{"formula": "V₆NiRh₅", "sg": "Immm", "xc": "ML-r²SCAN", "formation energy from the elements [eV/atom]": -0.37}
{"formula": "LiSbN2", "sg": "I41/amd", "xc": "ML-r²SCAN", "remark": "without LO-TO splitting", "maximum zone-center phonon frequency (no LO-TO splitting) [1/cm]": 638}
{"formula": "Hf₀.₉₁Mg₀.₀₉O₁.₉₁ glass", "xc": "ML-r²SCAN+rVV10", "remark": "a learned potential made the glass", "Young's modulus of elasticity [GPa]": 151}
{"formula": "molybdenum diselenide monolayer/nickel monoaluminide (110)", "xc": "ML-r²SCAN+rVV10", "unrelaxed work of adhesion [J/m²]": 0.74}